Ni₅RhAl₆ in Cmmm, orthorhombic was studied in ML-r²SCAN, where its bulk modulus K equals 183 GPa.
Within ML-r²SCAN+rVV10, the (111) surface plane of Ta₂NiO₄Se₂ in Pmm2, orthorhombic is found to have a work function φ of 5.32 eV.
monoclinic HfS₃(001) with a cubic TiN(100) overlayer was studied in ML-r²SCAN+rVV10 (remark: this method failed a lab check), where its separation work equals 0.97 J m-2.
Within ML-r²SCAN, a neutral missing Si atom in Mn₂SiS₄ in Pnma, orthorhombic (in the silicon-rich limit) is found to have a formation energy E_f of 3.87 eV.